# Machine-learning estimates

formula & functional & remark & Vth change [V] \\
\hline
amorphous SiO$_2$/HfO$_2$ with a dipole layer of Tb oxide (10.9×10¹⁴ cations/cm²) & ML-r²SCAN & a learned potential made the glass; this method failed a lab check; the HfO2 is largely crystalline & -0.410 \\
amorphous SiO$_2$/HfO$_2$ stack with an oxide layer whose cations are 75% dysprosium and 25% uranium & ML-r²SCAN & a learned potential made the glass; this method failed a lab check; the HfO2 is largely crystalline & -0.263 \\